Estimates from a network trained on simulations for materials that may not exist (not calculations).

With ML-r2SCAN+rVV10, we obtain for monolayer ZrS3 on PdTe2 an unrelaxed work of separation W_sep of 0.29 J m⁻².

With ML-r2SCAN+rVV10, we obtain for a Pd (110) contact to 1L-MoS2 an unrelaxed work of separation W_sep of 1.66 J m⁻².

Calculations on a VTe2 contact to 1L-antimonene with ML-r2SCAN+rVV10 yield an unrelaxed work of separation W_sep of 0.24 J m⁻².

Calculations on a Ti3C2Cl2 contact to 1L-h-BN with ML-r2SCAN+rVV10 yield an unrelaxed work of separation W_sep of 0.26 J m⁻².